Estimates for ideal, clean interfaces

1. BaMoO₃ (100) [Pm3̄m]/VB₂ (101̄1) [P6/mmm]: surrogate r2SCAN+rVV10 work of separation 2.1 J/m²
2. MoP (101̄1) [P6̄m2]/Ho (101̄0) [P6₃/mmc]: surrogate r2SCAN+rVV10 work of separation 3.58 J/m²
3. Ba₃SnO (110) [Pm3̄m]/SiGe (110) [F4̄3m]: surrogate r2SCAN+rVV10 (remark: this method failed a lab check: work of separation) work of separation 1.49 J/m²
4. ThN (100) [Fm3̄m]/SiO₂ (001) [I4̄2d]: surrogate r2SCAN+rVV10 (remark: this method failed a lab check: work of separation) work of separation 2.23 J/m²
5. BaI₂ (001) [Pnma]/BaS (100) [Fm3̄m]: surrogate r2SCAN+rVV10 work of separation 0.38 J/m²
6. K (111) [Im3̄m]/Ni (100) [Fm3̄m]: surrogate r2SCAN+rVV10 work of separation 1.23 J/m²
7. Zr₅Si₃ (0001) [P6₃/mcm]/Ni₃N (0001) [P6₃22]: surrogate r2SCAN+rVV10 work of separation 4.47 J/m²
8. Rh (111) [Fm3̄m]/Y₂GeO₅ (110) [C2/c]: surrogate r2SCAN+rVV10 (remark: this method failed a lab check: work of separation) work of separation 1.7 J/m²
9. P-421c Pd4S(001) on Fm-3m HfC(100): surrogate r2SCAN+rVV10 work of separation 3.15 J/m²
10. Na (110) coating on Ni₂Si (210) (Co2Si type): surrogate r2SCAN+rVV10 (remark: this method has passed no lab check, and failed one on pairs that react) work of separation 1.54 J/m²
11. Ti (101̄0) [P6₃/mmc]/CuAl₂ (101) [I4/mcm]: surrogate r2SCAN+rVV10 work of separation 3.75 J/m²
12. Mo₃Si (110) [Pm3̄n]/YbPd (110) [Pm3̄m]: surrogate r2SCAN+rVV10 work of separation 2.98 J/m²
13. SrHfO₃ (010) [Pnma]/ZnCr₂O₄ (100) [Fd3̄m]: surrogate r2SCAN+rVV10 work of separation 2.26 J/m²
14. AuSn₄ (001) [Ccce]/BAs (111)A [F4̄3m]: surrogate r2SCAN+rVV10 (remark: this method failed a lab check: work of separation) work of separation 1.55 J/m²
15. PdGe (101) [Pnma]/LaOS (110) [Cmce]: surrogate r2SCAN+rVV10 (remark: this method failed a lab check: work of separation) work of separation 0.9 J/m²
16. P31c Ge3N4(10-10) on Pbca ZnSb(010): surrogate r2SCAN+rVV10 work of separation 1.65 J/m²
17. P63/mmc PdTe(0001) on P42/mnm MgF2(110): surrogate r2SCAN+rVV10 (remark: this method failed a lab check: work of separation) work of separation 0.24 J/m²
18. Ti₃AlN (100) [Pm3̄m]/InAs (110) [F4̄3m]: surrogate r2SCAN+rVV10 (remark: this method failed a lab check: work of separation) work of separation 1.61 J/m²
19. Fm-3m ScSe(100) on C2/m Nb2Se(001): surrogate r2SCAN+rVV10 work of separation 0.88 J/m²
20. V₃S (100) [I4̄2m]/TaP (103) [I4₁md]: surrogate r2SCAN+rVV10 work of separation 3.24 J/m²
21. Pm-3n Nb3Au(100) on Ibam Na3AgO2(001): surrogate r2SCAN+rVV10 (remark: this method failed a lab check: work of separation) work of separation 1.93 J/m²